Neural-network predictions for materials that may not exist

ML-r2SCAN run on nickel cobalt antimonide Ni2CoSb (space group P4/mmm, tetragonal) finished: bulk modulus B = 174 GPa
ML-r2SCAN run on SrAuYSe2S (space group P-1, triclinic) finished: estimated bandgap energy = 1.4 eV
ML-r2SCAN+rVV10 with HSE06 band edges run on ferroelectric orthorhombic hafnium oxide (110)/pyrochlore lanthanum zirconate (110) finished: barrier height for holes going from HfO2 to La2Zr2O7 = 0.2 eV
ML-r2SCAN+rVV10 with HSE06 band edges run on Cu(001) on BaF2(110) (fluorite structure) finished: Schottky barrier Φ_n = 3.7 eV
ML-PBEsol run on niobium vanadium sulfide NbV3S (space group P4/mmm, tetragonal), (111) slab finished: work function φ = 3.9 eV
ML-r2SCAN+rVV10 run on La4As2PSe (space group P2/m, monoclinic) finished: shear modulus μ = 45 GPa
an ML model of the study of a defect (r2SCAN, against HSE06's band edges) run on Zr3GeO8 (space group P-43m, cubic), oxygen vacancy defect (VO) (remark: further charges may be stable) finished: formation energy of the defect with the Fermi level at mid-gap, under growth conditions that favour it = 1.4 eV
ML-r2SCAN run on Ti-Zn-Ga compound Ti9ZnGa2 (space group P4/mmm, tetragonal) finished: Drude plasma frequency = 2.5 eV
an ML model of a learned potential run on glassy Al0.45Ta0.32La0.15Si0.08O1.86 finished: ρ = 5.3 g/cc
ML-r2SCAN run on Zr-Cu-Bi compound Zr5CuBi3 (space group P63/mcm, hexagonal), (10-10) slab finished: surface energy per unit area = 1.1 J m⁻²
ML-r2SCAN run on scandium copper selenide Sc7Cu2Se2 (space group Imm2, orthorhombic) finished: estimated bandgap energy = 0.0 eV
ML-r2SCAN run on Ba14Hf3O8 (space group R32) finished: shear modulus μ = 9 GPa
ML-r2SCAN+U+rVV10 run on manganese aluminum chloride MnAl2Cl8 (space group Pc, monoclinic), (010) slab finished: ionization potential (IP) = 7.8 eV
ML-r2SCAN with HSE06 band edges run on Bi2(SeO3)3 (bismuth selenite) (space group P21/c, monoclinic), carbon at the oxygen position (CO), in the growth environment that most promotes this defect (remark: further charges may be stable) finished: defect formation enthalpy with the Fermi energy at midgap = 4.8 eV
ML-r2SCAN run on Mg-Ca-Co compound MgCaCo4 (space group F-43m, cubic) finished: E_form = 0.1 eV per atom
ML-r2SCAN+rVV10 with HSE06 band edges run on cubic lead titanate (100)/rock-salt lithium fluoride (100) finished: barrier height for holes going from PbTiO3 to LiF = 3.5 eV
ML-r2SCAN+U on a learned potential's paths run on lithium molybdenum oxide LiMoO2 (space group R-3m, rhombohedral), migration of the oxygen interstitial, path: the easiest finished: E_m = 0.5 eV
ML-r2SCAN run on lanthanum rhodium arsenide LaRh2As (space group Cmcm, orthorhombic) finished: Drude plasma frequency = 3.1 eV
ML-r2SCAN+rVV10 run on CsNa2AsO4 (space group I-42m, tetragonal) finished: static dielectric constant = 7
ML-r2SCAN run on TiO2 (titanium dioxide) (space group P42/mnm, tetragonal), (101) slab, from the bulk band edges finished: ionization potential (IP) = 7.0 eV
ML-r2SCAN+rVV10 run on cesium thallium beryllium bromide Cs3Tl3BeBr8 (space group R-3m, rhombohedral) finished: effective mass (holes) = 2.6 m₀
ML-r2SCAN+rVV10 run on P-3m1 TiS2(0001) on Pna21 CdP2(100), fit 2 (remark: this method failed a lab check) finished: ideal work of separation (W_sep) = 0.5 J m⁻²
ML-r2SCAN run on glassy B25Si16Zr59 (remark: a learned potential made the glass) finished: ρ = 5.8 g/cc
ML-r2SCAN run on a-SiO2 covered by strontium (remark: a learned potential made the glass) finished: W_sep (unrelaxed) = 3.2 J m⁻²
ML-r2SCAN run on SrCu2P (space group I4/mmm) finished: estimated bandgap energy = 0.0 eV
ML-r2SCAN run on lanthanum tin selenide La4SnSe3 (space group I4/mmm, tetragonal) finished: ρ(300 K) = 28 μΩ-cm
ML-r2SCAN run on TaTi7Nb13Cu7 (space group Pn-3m) finished: ρ(300 K) = 116 μΩ-cm
ML-r2SCAN run on (001)-oriented LaIrTeO6 surface (space group Pmm2, orthorhombic) finished: surface energy per unit area = 0.9 J m⁻²
ML-r2SCAN+U run on (113)-oriented Cu3SiO4 surface (space group Cmme, orthorhombic), from the bulk band edges finished: ionization potential (IP) = 5.7 eV
ML-r2SCAN+U run on chromium gallium iron oxide CrGaFe2O6 (space group Pcca, orthorhombic) finished: average electron effective mass = 8 m₀
ML-r2SCAN+rVV10 run on Sb (antimony) (space group R-3m, rhombohedral), single silver impurity atom finished: solution energy referenced to the solute's elemental chemical potential = 0.9 eV
ML-r2SCAN run on amorphous W69Mg14Y17 (remark: a learned potential made the glass) finished: formation energy E_f = 0.5 eV per atom